Machine-learning estimates, not calculations

With ML-predicted HSE06, we obtain for the 1NN complex of a single Fe atom replacing Hf with Cl on the O sublattice in hafnon (HfSiO4) (remark: shallow levels aren't counted) an energy of the 0/-1 transition above the valence band top of 3.68 eV.
With estimated HSE06, we obtain for the Cl_O-H_i pair in rutile SnO2 a fixed-charge binding energy (q = +2) of -0.26 eV.
With surrogate HSE06, we obtain for a nearest-neighbor pair of interstitial Fe and substitutional Se on the O sublattice in β-Ga2O3 [C2/m] a charge-conserving binding energy for Se_O(0) + Fe_i(0) → Se_O–Fe_i(0) of 0.11 eV.
With ML-HSE06, we obtain for Be substituting for C next to an O interstitial in C [Fd-3m] an energy released by the reaction Be_C(+1) + O_i(0) → Be_C–O_i(+1) of 4.58 eV.
Calculations on interstitial Cr and the Pd-on-Si substitution on neighbouring sites in diamond cubic Si with ML-predicted HSE06 yield a binding energy (positive if they attract) (between neutral defects) of 1.64 eV.
Calculations on I on the O sublattice adjacent to a single Si vacancy in α-quartz SiO2 with surrogate HSE06 (remark: shallow levels aren't counted) yield a position of the -1/-2 level above the VBM of 6.17 eV.
Calculations on an extra Li atom between lattice sites next to an interstitial Li atom in α-Al2O3 [R-3c] with ML-HSE06 (remark: shallow levels aren't counted) yield a transition level above valence band (+2/0) of 6.73 eV.
Calculations on I on Ge moving with a neighbouring V_Ge in charge state -2 in Ge [Fd-3m] (diamond-cubic) with ML-predicted r2SCAN yield a migration barrier of 1.39 eV.
With ML-predicted HSE06, we obtain for an In_Be substitution next to Sc substituting for Be in wurtzite BeO (remark: shallow levels aren't counted) a (0/-1) level measured from the valence band maximum of 8.06 eV.
Calculations on Ga(i)(+1) in ZnTe [F-43m] (zinc-blende) with surrogate r2SCAN yield a long-range migration barrier of 0.99 eV.
Calculations on Cd occupying one Ga site as a nearest neighbour of one Sn atom in place of a host Ga atom in ZB GaAs with estimated HSE06 yield a binding energy with the Fermi level at the valence band's top of 0.27 eV.
With estimated HSE06, we obtain for a nearest-neighbor pair of a manganese atom occupying a hafnium site and lithium on the hafnium site in monoclinic HfO2 (remark: shallow levels aren't counted) a transition level above valence band (-3/-4) of 2.62 eV.